Neural-network predictions.

Task: estimate the ML-r²SCAN+rVV10 result for amorphous SiSrOxNy (Si:Sr = 84:16, O:N = 65:35) (remark: a learned potential made the glass).
Answer: mass density ρm 2.95 g/cm³

Task: estimate the ML-r²SCAN+rVV10 result for amorphous Zn₀.₆₃Al₀.₃₇O₁.₁₈₅ (remark: a learned potential made the glass).
Answer: mass density ρm 4.46 g/cm³